1. AcAgP2Se6 homobilayer: ML-r²SCAN+rVV10 (remark: this method failed a lab check) separation energy per unit area 0.264 J/m²
2. Ca3Cd3In2O9 (P-1): ML-r²SCAN (remark: without LO-TO splitting) highest-frequency Γ mode without LO–TO splitting 563 cm^-1
3. orthorhombic GaDySi (Pnma), (013) surface plane: ML-r²SCAN E_surf 1.02 J/m²
4. Zr(0001)/W-terminated W2B(001) (CuAl2 type): ML-r²SCAN+rVV10 (remark: this method failed a lab check) interface separation energy 4.74 J/m²
5. CuZn(110)/AlF3(01−12) (rhombohedral trifluoride type): ML-r²SCAN+rVV10 with HSE06 band edges n-SBH 1.95 eV
6. AlO(OH) homobilayer: ML-r²SCAN+rVV10 (remark: this method failed a lab check) separation energy per unit area 0.931 J/m²
7. NbCr2 on Ge(111): ML-r²SCAN with HSE06 band edges (remark: this method failed a lab check) n-SBH 0.52 eV
8. triclinic Ir4InFe (P1): ML-r²SCAN estimated band gap 0.00 eV
9. orthorhombic Ni3NbMn4S16 (Imma): ML-HSE estimated band gap 0.00 eV
10. Gd2Fe3O8 (P-1): ML-r²SCAN+rVV10 formation energy -2.44 eV per atom
11. monoclinic Ni13Fe2 (C2/m), (312) surface plane: ML-r²SCAN E_surf 2.27 J/m²
12. hexagonal Au3Ir2Ti3 (P-62m), (10-10) surface plane: ML-r²SCAN work function 4.59 eV
13. triclinic In14Zn9GeS32 (P1): ML-r²SCAN shear modulus of elasticity 22.9 GPa
14. orthorhombic Cd2BeSe2S (Cmc2_1), substitutional Br on the S site: ML-HSE (remark: further charges may be stable) (0/-) CTL above the VBM 2.61 eV
15. Rb2OsCl5F (I4mm), Rb migration by the vacancy mechanism, charge: 3, path: the easiest: ML-r²SCAN on a learned potential's paths migration barrier 0.67 eV
16. interface of AgNbO3 with YxBi1−xScO3 (x = 0.5), strained to SrTiO3 (001): an ML model of a dielectric-dependent hybrid + spin-orbit coupling (remark: this method failed a lab check) hole barrier from AgNbO3 into Y0.5Bi0.5ScO3 -0.14 eV